Estimated by a model fitted to DFT

Formula	Case	Method	Result
monoclinic HfO2	nearest-neighbor pair of a Cu_i interstitial and a Ti_Hf substitution	ML-HSE06	binding energy associated with Ti_Hf(0) + Cu_i(+1) → Ti_Hf–Cu_i(+1) 0.41 eV
α-Al2O3	single Ca atom replacing Al immediately neighbouring In substituting for Al	estimated HSE06	binding energy (positive if they attract) (Fermi level at the valence band's top) -0.09 eV